{"formula": "palladium(111) coating on lithium phosphate (110)", "xc": "ML-r2SCAN+rVV10", "remark": "this method failed a lab check", "interface separation energy [J/m2]": 0.66}
{"formula": "amorphous Ga0.6Al0.4O1.5/germanium interface", "xc": "ML-r2SCAN with hybrid band edges", "remark": "a learned potential made the glass; this method failed a lab check", "conduction-band offset (Ga0.6Al0.4O1.5 minus Ge) [eV]": 1.02}
{"formula": "C18H16N2Se3", "sg": "C2/c", "xc": "ML-r2SCAN+rVV10", "hole effective mass mh* [m₀]": 6.4}
{"formula": "Ag47TlS24", "sg": "Amm2", "case": "(102)-oriented surface", "xc": "ML-r2SCAN", "γ_surf [J/m2]": 0.31}